formula  method  remark  valence offset (film less substrate) [eV]
CuCl(100) (F$\bar{4}$3m)/LiRhO$_2$(10$\bar{1}$4) (R$\bar{3}$m) heterointerface  ML-r2SCAN+rVV10 with HSE06 band edges  -  0.41
CuBr(100) (F$\bar{4}$3m)/BaO$_2$(001) (I4/mmm) heterointerface  ML-r2SCAN+rVV10 with HSE06 band edges  -  1.02
SiO$_2$(10$\bar{1}$0) (P3$_2$21)/RbLaSe$_2$(10$\bar{1}$4) (R$\bar{3}$m) heterointerface  ML-r2SCAN+rVV10 with HSE06 band edges  -  -3.15
LiO(0001) (P6$_3$/mmc)/BN(111)A (F$\bar{4}$3m) heterointerface, coincidence cell 4  ML-r2SCAN+rVV10 with HSE06 band edges  -  0.44
MgBe$_2$N$_2$(0001) (P$\bar{3}$m1)/BN(110) (F$\bar{4}$3m) heterointerface  ML-r2SCAN+rVV10 with HSE06 band edges  -  1.36
ZnTe(110) (F$\bar{4}$3m)/NaI(110) (Fm$\bar{3}$m) heterointerface  ML-r2SCAN+rVV10 with HSE06 band edges  -  1.60
Ba$_3$SiO$_5$(112) (I4/mcm)/ThCl$_4$(101) (I4$_1$/amd) heterointerface  ML-r2SCAN+rVV10 with HSE06 band edges  -  3.09
MgTe$_2$O$_5$(110) (Pbcn)/MoS$_2$(0001) (R3m) heterointerface  ML-r2SCAN+rVV10 with HSE06 band edges  -  -0.24
Cs2PtCl6(110) (Fm-3m) covered by ZnS(110) (F-43m), lattice match 2  ML-r2SCAN+rVV10 with HSE06 band edges  -  1.55
Li$_3$P(0001) (P6$_3$/mmc)/LaAsTe(101) (Pnma) heterointerface  ML-r2SCAN+rVV10 with HSE06 band edges  -  -0.27
BaF$_2$(110) (Fm$\bar{3}$m)/SrZrO$_3$(110) (Pm$\bar{3}$m) heterointerface  ML-r2SCAN+rVV10 with HSE06 band edges  -  -3.16
Bi$_2$O$_2$Se(112) (I4/mmm)/GaN(111)A (F$\bar{4}$3m) heterointerface  ML-r2SCAN+rVV10 with HSE06 band edges  -  0.91
NdBO$_3$(011) (Pnma)/KAs(001) (P2$_1$2$_1$2$_1$) heterointerface  ML-r2SCAN+rVV10 with HSE06 band edges  4f levels left out  -3.68
Y$_2$Si$_2$O$_7$(010) (C2/m)/CuSbS$_2$(001) (Pnma) heterointerface  ML-r2SCAN+rVV10 with HSE06 band edges  -  -2.03
BaTiO$_3$(100) (Amm2)/WSe$_2$(0001) (P6$_3$/mmc) heterointerface, coincidence cell 2  ML-r2SCAN+rVV10 with HSE06 band edges  -  -1.87
SrSnO$_3$(001) (Pnma)/NaTmS$_2$(10$\bar{1}$4) (R$\bar{3}$m) heterointerface  ML-r2SCAN+rVV10 with HSE06 band edges  4f levels left out  -2.03